Keep in mind that the ML-estimated E_g of Mg4InAgSe5.7S0.3 is 1.63 electron-volts.

By comparison, the ML-estimated elastic constant C33 of Fe$_{0.99}$Zn$_{0.01}$CO$_{3}$ is 130 GPa.

Ti(SeO$_{4}$)$_{2}$ is characterized by a room-temperature ML-estimated bulk modulus B of 57 GPa.

Parameter used for Ta$_{3.5}$Ti$_{4.5}$O$_{0.02}$ — ML-estimated elastic modulus E: 120 GPa